Machine-learning estimates for known or invented materials (not calculations)

Compound; Space group; Method; Rigidity modulus [GPa]
ScMgZr2; Pmm2; ML-r2SCAN meta-GGA; 33
BiSb2O6; P-31m; ML-r2SCAN+rVV10; 54
Zn3SnS4; C2/m; ML-r2SCAN+U; 24
Ta2RhC; P6_3/mmc; ML-DFT (PBEsol); 93
Cr5USe2; I4/mmm; ML-r2SCAN meta-GGA; 35
Co2WAl; P4/mmm; ML-r2SCAN meta-GGA; 131
Mg4Fe2Pt8Rh; R-3m; ML-r2SCAN meta-GGA; 75
Mo4N3; P6_3/mmc; ML-r2SCAN meta-GGA; 167
La2Ru21B6; P-31m; ML-r2SCAN meta-GGA; 108
MoAl2Zn; I4/mmm; ML-r2SCAN meta-GGA; 112
TaSbAs2O10; Cmc2_1; ML-r2SCAN meta-GGA; 55
Co3Mo3AlSn; R3; ML-r2SCAN meta-GGA; 103
NiIn2Sn4; R-3m; ML-r2SCAN meta-GGA; 21
LaRu4B4; P4_2/n; ML-r2SCAN meta-GGA; 107
Nd6Y3Nb3Fe8Cu; P-3m1; ML-r2SCAN meta-GGA; 25
Hf2Sc12Ga4Ag2N3; P-3m1; ML-r2SCAN meta-GGA; 64
SrCa2MgZn6Cu9; Cmmm; ML-r2SCAN meta-GGA; 33
C15H7NO3; P2_1; ML-r2SCAN+rVV10; 6
SrZnSn2O6; C2/m; ML-r2SCAN+rVV10; 43
Be2C3O8; C2/m; ML-r2SCAN meta-GGA; 43
Li2BaPH; Cmcm; ML-r2SCAN meta-GGA; 30
Mg3CoFe2Al2Mo4O16; P2/m; ML-r2SCAN+U; 77
Zr2Sn3Si; Pmma; ML-r2SCAN meta-GGA; 58
Ca3Zr3ZnN3; P-3m1; ML-r2SCAN+rVV10; 39